ML estimates for known or invented materials (not calculations):

ML-HSE predicts that a (001) slab of tetragonal TbOBr (P4/nmm) (from the bulk band edges) (remark: 4f levels left out) has an ionization energy of 7.9 eV.

an ML model of a dielectric-dependent hybrid with spin–orbit coupling gives the β-Al₁.₂₅In₀.₂₅Ga₀.₅O₃/β-(AlₓIn₁₋ₓ)₂O₃ (x = 0.75) heterojunction grown on β-In₀.₂₅Ga₁.₇₅O₃(−201) (remark: this method failed a lab check) an electron barrier from the first layer into the second of 0.3 eV.

ML-r2SCAN+rVV10 on a learned potential's paths predicts that silicon vacancy (V_Si) diffusion in tetragonal BaSi₂P₂ (P4₂mc) (ion charge: 2, path: the easiest) has a migration barrier of 1.1 eV.

ML-r²SCAN predicts that a (110) slab of monoclinic Li₃CaNiSbN₄ (P2₁/m) has an ionization energy of 3.6 eV.

ML-r2SCAN+rVV10 gives Cu(111) deposited on SnO₂(110) (remark: this method failed a lab check) a work of separation of 1.6 J/m².

ML-r²SCAN gives orthorhombic Th₂Pd₃In₄Si₂ (Cmmm) an estimated band gap of 0.0 eV.

ML-HSE gives a (010) slab of triclinic Si₁₀H₁₂Br₁₀O₈ (P-1) (from the bulk band edges) an ionization energy of 7.1 eV.

ML-r²SCAN gives a (0001) slab of hexagonal Nb₃CrSb₆ (P6₃22) a work function of 4.3 eV.